crystal  space group  case  theory  remark  result
Mg42Ti14Co10Pt  Imm2  -  ML-r2SCAN meta-GGA  -  energy of formation -0.03 eV per atom
CaHfN2  P4/nmm  (101) surface, from the bulk band edges  ML-HSE06 hybrid DFT  -  ionization potential 3.72 eV
tetragonal CaReAl6  #123  -  ML-r2SCAN meta-GGA  -  shear modulus 50 GPa
Rb2Zr2Nb5O10  I4/mmm  -  ML-HSE06 hybrid DFT  -  estimated band gap 0.00 eV
orthorhombic Ba4Ti3O10(010)  #64  -  ML-r2SCAN+rVV10  -  ionization potential 3.86 eV
hexagonal Zr3Al3C5(0001) on top of monoclinic Ga2O3(100)  -  -  ML-r2SCAN+rVV10 with HSE06 band edges  this method failed a lab check  electron barrier -0.08 eV
amorphous Si0.5Mg0.4Ti0.1OxNy (N/(N+O) = 0.36)  -  -  ML-HSE06 hybrid DFT  a learned potential made the glass  estimated gap with tail states 3.38 eV
tetragonal RhIr3P2(110)  #109  -  ML-r2SCAN meta-GGA  -  work function 5.10 eV